{"formula": "interface of Ca0.5Pb0.5Sn0.75Ti0.25O3 with KTa0.75Nb0.25O3, (001) orientation, at the in-plane lattice constant of AgNbO3", "xc": "an ML model of a dielectric-dependent hybrid+SOC", "remark": "this method failed a lab check", "valence-band offset (first layer minus the second layer) [eV]": 1.05}
{"formula": "interface of sodium niobate with calcium stannate, (001) orientation, at the in-plane lattice constant of KTaO3", "xc": "an ML model of a dielectric-dependent hybrid+SOC", "remark": "this method failed a lab check", "valence-band offset (first layer minus the second layer) [eV]": 0.84}
{"formula": "interface of bismuth scandate with potassium niobate, (001) orientation, at the in-plane lattice constant of SrZrO3", "xc": "an ML model of a dielectric-dependent hybrid+SOC", "remark": "this method failed a lab check", "valence-band offset (first layer minus the second layer) [eV]": 0.29}
{"formula": "interface of β-(Al0.75Ga0.25)2O3 with β-(Al0.375Ga0.625)2O3, (−201) orientation, at the in-plane lattice constant of β-AlGaO3", "xc": "an ML model of a dielectric-dependent hybrid+SOC", "remark": "this method failed a lab check", "valence-band offset (first layer minus the second layer) [eV]": -0.27}
{"formula": "interface of Sr0.5Pb0.5SnO3 with SrHf0.25Ti0.75O3, (001) orientation, at the in-plane lattice constant of GdScO3", "xc": "an ML model of a dielectric-dependent hybrid+SOC", "remark": "this method failed a lab check", "valence-band offset (first layer minus the second layer) [eV]": 0.50}
{"formula": "interface of silver tantalate with lead titanate, (001) orientation, at the in-plane lattice constant of KNbO3", "xc": "an ML model of a dielectric-dependent hybrid+SOC", "remark": "this method failed a lab check", "valence-band offset (first layer minus the second layer) [eV]": -0.54}
{"formula": "SrTiO3/Ca0.5Pb0.5SnO3 on SrTiO3(001)", "xc": "an ML model of a dielectric-dependent hybrid+SOC", "remark": "this method failed a lab check", "valence-band offset (first layer minus the second layer) [eV]": -0.63}
{"formula": "interface of sodium tantalate with KTa0.25Sb0.75O3, (001) orientation, at the in-plane lattice constant of BaTiO3", "xc": "an ML model of a dielectric-dependent hybrid+SOC", "remark": "this method failed a lab check", "valence-band offset (first layer minus the second layer) [eV]": 0.28}
{"formula": "interface of strontium titanate with strontium stannate, (001) orientation, at the in-plane lattice constant of SrTiO3", "xc": "an ML model of a dielectric-dependent hybrid+SOC", "remark": "this method failed a lab check", "valence-band offset (first layer minus the second layer) [eV]": 1.05}
{"formula": "PbTiO3/Ba0.5Sr0.5ZrO3 on CaTiO3(001)", "xc": "an ML model of a dielectric-dependent hybrid+SOC", "remark": "this method failed a lab check", "valence-band offset (first layer minus the second layer) [eV]": 1.56}
{"formula": "interface of β-(Al0.75In0.25)2O3 with β-(Al0.625Ga0.375)2O3, (−201) orientation, at the in-plane lattice constant of β-AlIn0.25Ga0.75O3", "xc": "an ML model of a dielectric-dependent hybrid+SOC", "remark": "this method failed a lab check", "valence-band offset (first layer minus the second layer) [eV]": 0.26}
{"formula": "interface of β-Al0.25In0.5Ga1.25O3 with β-(Al0.125Ga0.875)2O3, (−201) orientation, at the in-plane lattice constant of β-Al0.75In0.5Ga0.75O3", "xc": "an ML model of a dielectric-dependent hybrid+SOC", "remark": "this method failed a lab check", "valence-band offset (first layer minus the second layer) [eV]": 0.26}